Machine-learning estimates, not calculations

ML-predicted r2SCAN+rVV10 run on dititanium oxide (01-11)/lithium(110) interface finished: ideal work of separation (W_sep) = 1.5 J m-2
ML-predicted r2SCAN+rVV10 run on Mo3B2(110)/niobium triselenide (001) interface finished: ideal work of separation (W_sep) = 3 J m-2
ML-predicted r2SCAN+rVV10 run on LiPb(10-11)/zinc aluminum selenide (001) interface (remark: this method failed a lab check: work of separation) finished: ideal work of separation (W_sep) = 1.3 J m-2
ML-predicted r2SCAN+rVV10 run on Ti2AlC(0001)/Ti6Ge5(010) interface finished: ideal work of separation (W_sep) = 4 J m-2